Estimated by a model fitted to DFT

{"compound": "tetragonal TiGa3 (101)/chalcopyrite AgAlTe2 (110) interface", "method": "ML-r2SCAN+rVV10", "remark": "this method failed a lab check: work of separation", "work of separation [J/m²]": 1.27}
{"compound": "R-3 Mo3Te4(10-11) on P21/m Nb2Se3(10-1)", "method": "ML-r2SCAN+rVV10", "work of separation [J/m²]": 0.38}
{"compound": "Fm-3m CoSi2(110) on P4/mmm TaRu(101)", "method": "ML-r2SCAN+rVV10", "work of separation [J/m²]": 4.7}
{"compound": "L12 CuAu3 (100)/rock-salt NdSb (100) interface", "method": "ML-r2SCAN+rVV10", "work of separation [J/m²]": 1.8}
{"compound": "cubic Co2MnSi (111)/tetragonal Ta2Ni (211) interface", "method": "ML-r2SCAN+rVV10", "work of separation [J/m²]": 5.11}
{"compound": "cubic PtAl (110)/orthorhombic PtGe2 (110) interface", "method": "ML-r2SCAN+rVV10", "work of separation [J/m²]": 2.56}
{"compound": "hexagonal WSe2 (0001)/ilmenite-type CaSnO3 (0001) interface", "method": "ML-r2SCAN+rVV10", "work of separation [J/m²]": 0.45}
{"compound": "fcc Rh (100)/orthorhombic FeAl3Si2 (001) interface", "method": "ML-r2SCAN+rVV10", "work of separation [J/m²]": 5.48}